Estimates, from a fitted model

compound | ML-estimated thermal conductivity λ [W/m·K]
CrGe2: 3.9
NaYZr2O6: 2.5
Cd0.4Sr0.6F2: 2.2
Gd2CdS4: 2.4
CuCr1.76Sn0.24S4: 1.9
TiNiP: 8
YSe0.5S0.5: 21
RuTi6Sb2: 10
ZrMgBi: 10
SrS3: 1.8
ZnCr1.94Fe0.06Se4: 2.9
KNdTi2O6: 2.4
Sr2As: 1.5
Co3Sn2S0.91Se1.09: 1.9
GeC: 536
Cr2SiNiSe6: 2.0